Q: What does ML-r²SCAN give for TiCu5Al6 [Immm]?
A: The cohesive energy is 4.05 eV/atom.

Q: What does ML-r²SCAN give for MgCr3Se4 [Pm-3m, cubic]?
A: The cohesive energy is 3.63 eV/atom.

Q: What does ML-r²SCAN give for Cs3Ca3Nb8As12Ru11Rh3 [Pmm2, orthorhombic]?
A: The cohesive energy is 5.20 eV/atom.

Q: What does ML-r²SCAN give for HgGa2GeAs4 [I-42m, tetragonal]?
A: The cohesive energy is 2.90 eV/atom.

Q: What does ML-r2SCAN+rVV10 give for Sc2Se2S [R-3m, rhombohedral]?
A: The cohesive energy is 5.35 eV/atom.

Task: estimate the ML-r²SCAN result for Mn3Pd4RuPt2 [Fmm2, orthorhombic].
Answer: cohesive energy 4.70 eV/atom

Task: estimate the ML-r²SCAN result for W3AlGe [P4/nmm, tetragonal].
Answer: cohesive energy 6.27 eV/atom

Q: What does ML-r²SCAN give for Mn4AlCoNiRu [R3m, rhombohedral]?
A: The cohesive energy is 4.24 eV/atom.

Task: estimate the ML-r2SCAN+rVV10 result for AgPdSbTe3 [Pnma, orthorhombic].
Answer: cohesive energy 3.15 eV/atom

Q: What does ML-r²SCAN give for Y3TmNi24Pd8 [P3m1]?
A: The cohesive energy is 4.71 eV/atom.

Q: What does ML-r²SCAN give for ZrPtPd6 [P4/mmm]?
A: The cohesive energy is 4.96 eV/atom.

Q: What does ML-r²SCAN give for CsKRb2P2O8 [P1]?
A: The cohesive energy is 4.60 eV/atom.

Q: What does ML-r2SCAN+rVV10 give for ordered AlSb0.5As0.5 [R3m, rhombohedral]?
A: The cohesive energy is 3.71 eV/atom.

Task: estimate the ML-r²SCAN result for Sc5PdCo4 [P4/mmm, tetragonal].
Answer: cohesive energy 4.75 eV/atom

Q: What does ML-r²SCAN give for SrTlZnO3 [Cmc21, orthorhombic]?
A: The cohesive energy is 4.07 eV/atom.

Q: What does ML-r2SCAN+rVV10 give for RuCuSb6 [C2/m, monoclinic]?
A: The cohesive energy is 3.54 eV/atom.

Task: estimate the ML-r2SCAN+rVV10 result for C16H19OP [P21, monoclinic].
Answer: cohesive energy 4.81 eV/atom

Q: What does ML-r2SCAN+rVV10 give for Se4InTe2S [P2/m]?
A: The cohesive energy is 2.83 eV/atom.

Task: estimate the ML-r²SCAN result for Ca4RhNi [C2/c, monoclinic].
Answer: cohesive energy 3.25 eV/atom

Q: What does ML-r²SCAN give for Rh12Ir3Pt [P4/mmm]?
A: The cohesive energy is 5.78 eV/atom.

Task: estimate the ML-r²SCAN result for RbTa6Te8 [P-3, trigonal].
Answer: cohesive energy 4.93 eV/atom

Q: What does ML-r²SCAN give for Ca2Eu2ZnPtO8 [Pnma, orthorhombic]?
A: The cohesive energy is 5.19 eV/atom.

Task: estimate the ML-r2SCAN+rVV10 result for GaSi2As [I-42d, tetragonal].
Answer: cohesive energy 4.07 eV/atom

Q: What does ML-r²SCAN give for Y3Hf6Mg2Rh3 [I4/mmm, tetragonal]?
A: The cohesive energy is 5.42 eV/atom.